Calculated results with some random noise added

Task: estimate the approximate DFT-r2SCAN result for Alᵢ diffusion in α-quartz SiO₂ [P3₂21, no. 154] (q=+1).
Answer: [0 0 1] migration barrier 1.47 eV

Task: estimate the approximate DFT-HSE06 result for the Sc_Hf-Sc_Hf associate in o-HfO₂ [Pca2₁, no. 29] (remark: the host may rearrange around Sc_Hf–Sc_Hf(+1); the host may rearrange around Sc_Hf(+1)).
Answer: pair binding energy for Sc_Hf⁰ + Sc_Hf⁺¹ ⇌ (Sc_Hf-Sc_Hf)⁺¹ (positive if bound) 0.93 eV

Q: What does approximate DFT-HSE06 give for the La_Zr-Ti_Zr associate in baddeleyite (ZrO₂) (remark: the host may rearrange around La_Zr–Ti_Zr(+1); the host may rearrange around La_Zr–Ti_Zr(+2))?
A: The (+1/+2) thermodynamic transition level above the valence band edge is -0.74 eV.

Q: What does approximate DFT-HSE06 give for the Si_Al-Nᵢ associate in wurtzite AlN [P6₃mc, no. 186]?
A: The (0/+1) thermodynamic transition level above the valence band edge is 1.32 eV.

Q: What does approximate DFT-HSE06 give for the C_As-Va_As associate in cubic BAs (remark: C_As–v_As(-1) can rearrange into a lower defect; v_As(0) can rearrange into a lower defect)?
A: The pair binding energy for C_As⁻¹ + Va_As⁰ ⇌ (C_As-Va_As)⁻¹ (positive if bound) is 0.44 eV.

Task: estimate the approximate DFT-HSE06 result for the Mg_Ga-Zn_Ga associate in hexagonal GaN.
Answer: (−2/−1) thermodynamic transition level above the valence band edge 1.38 eV

Q: What does approximate DFT-r2SCAN give for Inᵢ diffusion in zinc-blende BN [F4̄3m, no. 216] (q=+3) (remark: In r2SCAN a form with the displaced host atom further from the guest, or the host further rearranged, lies up to 0.3 eV below the lowest compact form)?
A: The Em (3D) is 4.82 eV.

Task: estimate the approximate DFT-HSE06 result for Al on C's site next to P on C's site in C [Fd-3m].
Answer: pair binding energy for Fermi level at the conduction band minimum (positive if bound) -1.05 eV

Q: What does approximate DFT-HSE06 give for Y on Al's site next to Zr on Al's site in α-Al2O3 [R-3c]?
A: The pair binding energy for neutral pair from neutral constituents (positive if bound) is 0.41 eV.

Task: estimate the approximate DFT-HSE06 result for Mnᵢ diffusion in diamond-cubic Si [Fd3̄m, no. 227] (q=+1, unpaired electrons: 4).
Answer: Em (3D) 0.55 eV

Q: What does approximate DFT-HSE06 give for a vacancy of Ge next to a vacancy of Ge in zinc-blende SiGe [F-43m] (an ordered alloy) (remark: v_Ge–v_Ge(-1) can rearrange into a lower defect; v_Ge–v_Ge(-2) can rearrange into a lower defect; a lower state of v_Ge–v_Ge(-2) may be missing)?
A: The (−2/−1) thermodynamic transition level above the valence band edge is 0.45 eV.

Task: estimate the approximate DFT-HSE06 result for the Si_As-Liᵢ associate in zinc-blende GaAs [F4̄3m, no. 216].
Answer: pair binding energy for neutral pair from neutral constituents (positive if bound) 1.89 eV

Task: estimate the approximate DFT-HSE06 result for Al on Hf's site in HfZrO4 [Pc] (an ordered alloy).
Answer: (−1/0) thermodynamic transition level above the valence band edge 1.13 eV

Q: What does approximate DFT-HSE06 give for the Ca_La-Ca_La associate in rhombohedral AlLaO₃ [R3̄c, no. 167]?
A: The (0/+1) thermodynamic transition level above the valence band edge is 0.2 eV.

Q: What does approximate DFT-HSE06 give for the Al_Ga-S_O associate in beta-Ga₂O₃?
A: The (0/+2) thermodynamic transition level above the valence band edge is 1.74 eV.

Q: What does approximate DFT-HSE06 give for O on N's site next to a vacancy of N in Si2N2O [Cmc21] (remark: O_N–v_N(-4) may not be converged; at or just beyond a band edge in HSE06)?
A: The (−4/−2) thermodynamic transition level above the valence band edge is 6.95 eV.

Task: estimate the approximate DFT-HSE06 result for the F_O-Hᵢ associate in bixbyite Sc₂O₃.
Answer: pair binding energy for F_O⁺¹ + Hᵢ⁺¹ ⇌ (F_O-Hᵢ)⁺² (positive if bound) -0.73 eV

Task: estimate the approximate DFT-HSE06 result for the Cl_S-N_S associate in tungstenite (WS₂) [P6₃/mmc, no. 194].
Answer: pair binding energy for neutral pair from neutral constituents (positive if bound) 1.63 eV

Q: What does approximate DFT-HSE06 give for the C_Si-Nᵢ associate in 4H-SiC (remark: the host may rearrange around C_Si–N_i(+3); C_Si–N_i(+2) can rearrange into a lower defect; the host may rearrange around C_Si–N_i(+2); C_Si–N_i can rearrange into a lower defect)?
A: The (+2/+3) thermodynamic transition level above the valence band edge is 0.31 eV.

Q: What does approximate DFT-HSE06 give for the C_S-Nb_Mo associate in 2H-MoS₂?
A: The (−2/−1) thermodynamic transition level above the valence band edge is 1.35 eV.

Q: What does approximate DFT-HSE06 give for Sn on Ga's site next to interstitial O in InGaZnO4 [P2/m] (an ordered alloy) (remark: Sn_Ga–O_i(+1) is lower with its parts further apart)?
A: The (−1/+1) thermodynamic transition level above the valence band edge is 1.66 eV.

Task: estimate the approximate DFT-r2SCAN result for Fᵢ diffusion in wurtzite BeO [P6₃mc, no. 186] (q=+1) (remark: At the highest saddle the closed shell isn't the lowest electronic state).
Answer: Em (3D) 1.99 eV

Task: estimate the approximate DFT-HSE06 result for Al on Y's site next to Ge on Y's site in cubic Y2O3 [Ia-3] (remark: some electrons of Al_Y–Ge_Y(-3) may be the host's own; some electrons of Al_Y–Ge_Y(-5) may be the host's own; Al_Y–Ge_Y(-5) may not be converged).
Answer: (−5/−3) thermodynamic transition level above the valence band edge 5.15 eV

Task: estimate the approximate DFT-r2SCAN result for diffusion of the Ni_Zn-Va_Zn complex in zinc-blende ZnTe [F4̄3m, no. 216] (q=-2, unpaired electrons: 2).
Answer: Em (3D) 1.16 eV

Q: What does approximate DFT-HSE06 give for the C_N-C_Si associate in β-Si₃N₄ [P6₃/m, no. 176]?
A: The (−3/−1) thermodynamic transition level above the valence band edge is 4.52 eV.

Q: What does approximate DFT-HSE06 give for the N_O-P_Si associate in zircon-type HfSiO₄?
A: The (+1/+2) thermodynamic transition level below the conduction band edge is 6.38 eV.